Crystal & Space group & System & Functional & Ionization potential [eV] \\
\hline
MgLa2NiO5 & Immm & (010) surface, from the bulk band edges & ML-hybrid DFT (HSE06) & 5.93 \\
RuP4 & P-1 & (22-1) surface, from the bulk band edges & ML-DFT (r2SCAN) & 5.40 \\
orthorhombic CaLaCuSe3 & No. 63 & (130) facet, from the bulk band edges & ML-r2SCAN+rVV10 & 4.43 \\
orthorhombic Cu2As2O7 & No. 43 & (010) facet, from the bulk band edges & ML-hybrid DFT (HSE06) & 8.89 \\
monoclinic ZrO2 & No. 12 & (001) facet, from the bulk band edges & ML-hybrid DFT (HSE06) & 7.95 \\
orthorhombic Pb3GeS4 & No. 31 & (110) facet, from the bulk band edges & ML-hybrid DFT (HSE06) & 4.91 \\
Tc2AgMo4O16 & P21 & (100) surface, from the bulk band edges & ML-r2SCAN+U & 6.59 \\
rhombohedral Na4MgAs2 & No. 166 & (0001) facet, from the bulk band edges & ML-r2SCAN+rVV10 & 3.12 \\
rhombohedral Sr7Sn(CoO3)6 & No. 148 & (11-20) facet, from the bulk band edges & ML-hybrid DFT (HSE06) & 4.62 \\
CuB4AlTe8 & P-42m & (101) surface, from the bulk band edges & ML-hybrid DFT (HSE06) & 5.25 \\
orthorhombic CuInGe2P4 & No. 19 & (001) facet, from the bulk band edges & ML-r2SCAN+rVV10 & 5.02 \\
monoclinic TiPoO4 & No. 9 & (010) facet, from the bulk band edges & ML-DFT (r2SCAN) & 6.88 \\
monoclinic SrSeF & No. 12 & (10-1) facet, from the bulk band edges & ML-r2SCAN+rVV10 & 4.70 \\
monoclinic TiSn2O6 & No. 15 & (110) facet, from the bulk band edges & ML-DFT (r2SCAN) & 7.63 \\
TlNiIrCl6 & P312 & (0001) surface, from the bulk band edges & ML-r2SCAN+U & 5.62 \\
hexagonal Y3MnInS7 & No. 173 & (12-30) facet, from the bulk band edges & ML-r2SCAN+rVV10 & 5.64 \\